Estimates, from a fitted model

# ML-estimated bulk modulus [GPa]; ML-estimated mean atomic volume [Å³]; ML-estimated coefficient of thermal conductivity [W/(cm K)]; ML-estimated enthalpy of formation [eV/atom]
Mg$_{2.97}$Y$_{0.03}$Sb$_{2}$, 38.8, 26.3, 0.0158, -0.50
CeTe$_{2}$Si$_{0.1}$P$_{1.9}$, 42.0, 26.7, 0.0143, -0.92
W$_{2}$N, 382, 11.91, 0.285, -0.18
GdCr$_{2}$, 82, 18.13, 0.077, 0.06
ScRePd5, 198, 15.13, 0.255, -0.45
La$_{3}$P$_{5}$O$_{12}$, 67, 14.71, 0.0306, -2.83
Pr2Ge2O7, 126, 13.55, 0.0216, -2.89
GdGe2Au2, 102, 19.42, 0.184, -0.53
BFe4Al8, 139, 12.82, 0.069, -0.29
Au$_{0.1}$Pd$_{0.9}$Te$_{2}$, 63, 24.2, 0.154, -0.29
In$_{0.02}$Cd$_{0.98}$, 46.6, 21.7, 0.74, -0.02
Mo$_{3}$Sb$_{6.8}$P$_{0.2}$, 118, 21.7, 0.0447, -0.09
EuY$_{2}$O$_{4}$, 127, 14.83, 0.0292, -3.76
Li$_{0.37}$Cd$_{0.63}$Mg$_{0.46}$Ti$_{0.54}$Si$_{2}$O$_{6}$, 125, 11.63, 0.0324, -2.90
HfNbInC, 166, 16.33, 0.249, -0.65
Si$_{0.8}$Co$_{3.792}$Cu$_{2.528}$W$_{0.88}$, 213, 11.63, 0.158, -0.09